Estimated by a model fitted to DFT

Q: What does ML-estimated r2SCAN+rVV10 give for orthorhombic TiGe2(010) on top of rhombohedral NiBr2(0001) (remark: this method failed a lab check: work of separation)?
A: The work per unit area to separate the interface into two free surfaces is 0.33 J m-2.

Task: estimate the ML-estimated r2SCAN+rVV10 result for body-centered tetragonal In(001) on top of NaCl-type ErAs(100).
Answer: work per unit area to separate the interface into two free surfaces 0.84 J m-2

Task: estimate the ML-estimated r2SCAN+rVV10 result for cubic V3Si(100) on top of cubic GaN(100) (remark: this method failed a lab check: work of separation).
Answer: work per unit area to separate the interface into two free surfaces 5.1 J m-2

Task: estimate the ML-estimated r2SCAN+rVV10 result for cubic Laves phase NdPt2(110) on top of tetragonal InGaP2(100) [zincblende (110)] (remark: this method failed a lab check: work of separation).
Answer: work per unit area to separate the interface into two free surfaces 2.17 J m-2

Task: estimate the ML-estimated r2SCAN+rVV10 result for tetragonal LaOBr(001) on top of orthorhombic RuP2(101).
Answer: work per unit area to separate the interface into two free surfaces 0.49 J m-2

Task: estimate the ML-estimated r2SCAN+rVV10 result for orthorhombic Rh2S3(100) on top of cubic ZnGa2O4(100).
Answer: work per unit area to separate the interface into two free surfaces 1.44 J m-2

Task: estimate the ML-estimated r2SCAN+rVV10 result for cubic LaCd(100) on top of cubic LiCl(100) (remark: this method failed a lab check: work of separation).
Answer: work per unit area to separate the interface into two free surfaces 0.46 J m-2

Q: What does ML-estimated r2SCAN+rVV10 give for NaCl-type LaBi(100) on top of hexagonal TaSi2(10-10)?
A: The work per unit area to separate the interface into two free surfaces is 1.81 J m-2.

Task: estimate the ML-estimated r2SCAN+rVV10 result for P-3m1 MgO2H2(0001) on R3m MoS2(0001).
Answer: work per unit area to separate the interface into two free surfaces 0.31 J m-2

Q: What does ML-estimated r2SCAN+rVV10 give for I41/amd Sn(100) on P63/mmc Ti(10-10)?
A: The work per unit area to separate the interface into two free surfaces is 3.14 J m-2.

Q: What does ML-estimated r2SCAN+rVV10 give for hexagonal LiPd(10-10) on top of hexagonal WN(0001)?
A: The work per unit area to separate the interface into two free surfaces is 4.17 J m-2.

Task: estimate the ML-estimated r2SCAN+rVV10 result for fcc Rh(111) on top of cubic PbTiO3(110) (remark: this method failed a lab check: work of separation).
Answer: work per unit area to separate the interface into two free surfaces 1.58 J m-2

Q: What does ML-estimated r2SCAN+rVV10 give for trigonal PtSe2(0001) on top of rhombohedral Sb2TeSe2(0001) (remark: this method failed a lab check: work of separation)?
A: The work per unit area to separate the interface into two free surfaces is 0.31 J m-2.

Task: estimate the ML-estimated r2SCAN+rVV10 result for cubic BAs(111)A on top of tetragonal ScPO4(100).
Answer: work per unit area to separate the interface into two free surfaces 0.58 J m-2

Q: What does ML-estimated r2SCAN+rVV10 give for pyrite-type CuS2(110) on top of tetragonal AlInAs2(112) [zincblende (110)] (remark: this method failed a lab check: work of separation)?
A: The work per unit area to separate the interface into two free surfaces is 1.1 J m-2.

Q: What does ML-estimated r2SCAN+rVV10 give for tetragonal MnPd(110) on top of cubic C(100) (remark: this method failed a lab check: work of separation)?
A: The work per unit area to separate the interface into two free surfaces is 4 J m-2.

Task: estimate the ML-estimated r2SCAN+rVV10 result for CrB-type NiB(110) on top of orthorhombic Ti6Ge5(011).
Answer: work per unit area to separate the interface into two free surfaces 3.89 J m-2

Q: What does ML-estimated r2SCAN+rVV10 give for cubic RuSi(110) on top of rhombohedral KLaTe2(10-14)?
A: The work per unit area to separate the interface into two free surfaces is 0.9 J m-2.

Q: What does ML-estimated r2SCAN+rVV10 give for the LiCl(110)–Bi(0001) interface (remark: this method failed a lab check: a work of adhesion's change between two substrates)?
A: The reversible work per unit area to separate the interface into two free surfaces is 0.21 J m-2.

Q: What does ML-estimated r2SCAN+rVV10 give for tetragonal FeNi(101) on top of tetragonal HfH2(101)?
A: The work per unit area to separate the interface into two free surfaces is 3.2 J m-2.

Task: estimate the ML-estimated r2SCAN+rVV10 result for tetragonal Ag2BaGeS4(001) on top of cubic CdTe(100).
Answer: work per unit area to separate the interface into two free surfaces 0.68 J m-2

Q: What does ML-estimated r2SCAN+rVV10 give for body-centered tetragonal In(101) on top of orthorhombic AuSn4(001)?
A: The work per unit area to separate the interface into two free surfaces is 1.02 J m-2.

Q: What does ML-estimated r2SCAN+rVV10 give for orthorhombic PdSi(101) on top of CrB-type TaB(001)?
A: The work per unit area to separate the interface into two free surfaces is 3.98 J m-2.

Task: estimate the ML-estimated r2SCAN+rVV10 result for AuCu3-type TmIn3(111) on top of cubic ZrRu(100).
Answer: work per unit area to separate the interface into two free surfaces 3.44 J m-2

Task: estimate the ML-estimated r2SCAN+rVV10 result for orthorhombic Ni2Ge(001) on top of tetragonal SrWO4(001) (remark: this method failed a lab check: work of separation).
Answer: work per unit area to separate the interface into two free surfaces 1.01 J m-2

Q: What does ML-estimated r2SCAN+rVV10 give for P213 PdGa(100) on Pnma Ni2Si(001)?
A: The work per unit area to separate the interface into two free surfaces is 3.29 J m-2.

Q: What does ML-estimated r2SCAN+rVV10 give for cubic YSe(100) on top of tetragonal La2O2Te(102) (remark: this method failed a lab check: work of separation)?
A: The work per unit area to separate the interface into two free surfaces is 0.9 J m-2.

Task: estimate the ML-estimated r2SCAN+rVV10 result for hexagonal Ti3Se4(10-10) on top of cubic Ca(111).
Answer: work per unit area to separate the interface into two free surfaces 1.54 J m-2

Task: estimate the ML-estimated r2SCAN+rVV10 result for rhombohedral InSe(0001) on top of B1 KI(100).
Answer: work per unit area to separate the interface into two free surfaces 0.19 J m-2

Q: What does ML-estimated r2SCAN+rVV10 give for A15 Nb3Au(111) on top of trigonal CaMg2N2(0001) (remark: this method failed a lab check: work of separation)?
A: The work per unit area to separate the interface into two free surfaces is 2.52 J m-2.

Q: What does ML-estimated r2SCAN+rVV10 give for rhombohedral ZnTiO3(0001) on top of tetragonal CdZnTe2(100) [zincblende (110)]?
A: The work per unit area to separate the interface into two free surfaces is 0.55 J m-2.

Task: estimate the ML-estimated r2SCAN+rVV10 result for bcc Mo(110) on top of zircon-type HfSiO4(101) (remark: this method failed a lab check: work of separation).
Answer: work per unit area to separate the interface into two free surfaces 2.07 J m-2